Approximate values: calculated results with some random noise added.

Our approximate r2SCAN meta-GGA estimate of the highest transition-state energy among solute hops for Ni migration by the vacancy mechanism in TaN (P-6m2, WC-type, on Ta's site, paired with a vacancy of Ta) is 1.4 eV.
The approximate HSE06 + SOC prediction for the valence band lineup (Ge measured from Cd0.0625Mg0.9375S0.875Te0.125) of Ge/Cd0.0625Mg0.9375S0.875Te0.125 on Ge(110) is about 2.35 eV.
As for In replacing Cd neighboring a vacancy on the Te sublattice in cadmium telluride (CdTe), the complex binding energy (positive means attraction) for (In_Cd–V_Te)• formed from In_Cd• + V_Te× with approximate r2SCAN meta-GGA comes out at 0.60 eV.
What does approximate HSE06 hybrid DFT give for the (+2/+4) thermodynamic transition level below the conduction band edge of Ba replacing Hf neighboring S replacing O in monoclinic hafnium oxide (P2_1/c) (remark: Ba_Hf–S_O(+4) may not be converged)? about 4.47 eV.
According to approximate HSE06 hybrid DFT, the complex binding energy (positive means attraction) for EF at the VBM for a vacancy of As next to a vacancy of B in cubic BAs (F-43m) (remark: v_As–v_B can rearrange into a lower defect; v_As(+1) can rearrange into a lower defect) equals about 1.5 eV.
